Task: estimate the ML-r2SCAN result for monoclinic Rb₂K₄O (P2₁/m).
Answer: bulk-to-shear modulus ratio 2.50

Task: estimate the ML-r2SCAN result for tetragonal Hf₂Pd₂Au (P4/mbm).
Answer: bulk-to-shear modulus ratio 3.13

Task: estimate the ML-r2SCAN result for tetragonal CuRhPd₂ (P4mm).
Answer: bulk-to-shear modulus ratio 2.61

Q: What does ML-r2SCAN give for TmAlPb (P-62m)?
A: The bulk-to-shear modulus ratio is 2.59.

Q: What does ML-r2SCAN give for triclinic Sr₃LaCd₄GeSb₄P (P-1)?
A: The bulk-to-shear modulus ratio is 1.78.

Task: estimate the ML-r2SCAN+rVV10 result for GaSi8H9Br2F6 (P21/c).
Answer: bulk-to-shear modulus ratio 1.87

Q: What does ML-r2SCAN give for Zr2PtGa8 (P4/mmm)?
A: The bulk-to-shear modulus ratio is 2.69.

Q: What does ML-r2SCAN give for La4As3S (Cmmm)?
A: The bulk-to-shear modulus ratio is 1.65.